Output of a DFT surrogate for possibly hypothetical materials.

## La2Zr5Sc4Sn2 (space group P4mm)
ML-r²SCAN results
shear modulus: 34.9 GPa

## RbCa(N3)3·H2O (space group P-1)
ML-r²SCAN results
shear modulus: 10.5 GPa